triclinic ordered NaHg0.5Zn0.5F4 in P-1
functional: ML-DFT-r2SCAN
hole mass: 8.8 m_0

orthorhombic KMgMoF6 in Imma
functional: ML-r²SCAN+U
hole mass: 8.4 m_0

trigonal Ca10(VO4)6Se in P-3
functional: ML-DFT-r2SCAN
hole mass: 21.9 m_0

CsBiOF4 in Pm-3m
functional: ML-DFT-r2SCAN
hole mass: 2.48 m_0